Surrogate-model predictions

K(110)/B-type pentoxide-structured Nb₂O₅(110)
functional: ML-estimated r²SCAN+rVV10
remark: this method failed a lab check: a work of adhesion's change between two substrates
interfacial cleavage energy: 1.35 J/m²

Fddd TiSi2(010) on Fm-3m SrF2(111)
functional: ML-estimated r²SCAN+rVV10
remark: this method failed a lab check: work of separation
work of separation (WoS): 0.55 J/m²